These calculated values have been blurred a little, so none is exact.

Approximate HSE06 | P hopping between interstitial positions in wurtzite beryllium oxide (5+ charge state) (remark: In r2SCAN another form that isn't compact lies up to 0.1 eV below the one that the barrier counts from) | migration barrier (within the (0 0 1) plane) | 3.0 eV
Approximate HSE06 puts the migration barrier (along [0 1 0]) for Zn hopping between interstitial positions in θ-alumina (neutral charge state) at about 0.50 eV.
For the migration barrier (in all three dimensions) for diffusion of the Zr_Sn-V_Sn complex in rutile tin dioxide (4- charge state), the approximate r²SCAN value is about 3.31 eV.
For a system consisting of In hopping between interstitial positions in 3C-silicon carbide (3+ charge state), the approximate HSE06 migration barrier (in all three dimensions) is 3.79 eV.
Here the migration barrier (in all three dimensions) for Cr hopping between interstitial positions in zinc-blende indium phosphide (1+ charge state, unpaired electrons: 5) is given by approximate HSE06 as about 0.75 eV.
Within approximate r²SCAN, the migration barrier (in all three dimensions) for Zn migration by the interstitial mechanism in BAs (F-43m, zinc-blende, charge +2) comes to about 1.5 eV.
